# Learned estimates of DFT results for materials that may not exist

1. ScZr3 (P63/mmc), (20-23)-oriented surface: ML-DFT-r2SCAN electron work function 3.47 eV
2. Ho6CuPd2 (P-62m), (10-10) surface: ML-DFT-r2SCAN electron work function 3.11 eV
3. TbMn2SiC (Cmcm), (001) surface: ML-DFT-r2SCAN electron work function 3.44 eV
4. Hf3Sb (P42/n), (1 0 0)-oriented surface: ML-r²SCAN+rVV10 electron work function 3.69 eV